# A fitted model's guesses for possibly hypothetical materials

ML-HSE06 run on Al2Se5Sn2 (Pnma, orthorhombic) finished: estimated band gap = 1.79 eV
ML-HSE06 run on RbMnV(PO4)2F2 (P1) finished: estimated band gap = 2.14 eV
ML-HSE06+D3 run on As2F4O3 (Cmcm, orthorhombic) finished: estimated band gap = 4.45 eV
ML-HSE06 run on AsRhSm (P-6m2, hexagonal) (remark: 4f levels left out) finished: estimated band gap = 0.00 eV
ML-HSE06 run on ScOsF5 (Cmcm) finished: estimated band gap = 3.12 eV
ML-HSE06 run on Na5VMoS8 (P-4) finished: estimated band gap = 1.84 eV
ML-HSEsol run on Mg7Hg8BeSe8S8 (Cm) finished: estimated band gap = 1.58 eV
ML-HSE06 run on FeMn2O9Sr2Y (P-6m2, hexagonal) finished: estimated band gap = 2.41 eV
ML-HSE06 run on LaMnTe3Tl (Cmcm, orthorhombic) finished: estimated band gap = 1.95 eV
ML-HSE06 run on C6H18N4O6 (P212121, orthorhombic) finished: estimated band gap = 6.07 eV
ML-HSE06 run on GaH5Ra (P21, monoclinic) finished: estimated band gap = 4.31 eV
ML-DD-RSH-CAM with spin-orbit coupling run on ThZr3O8 (P1) finished: estimated band gap = 6.53 eV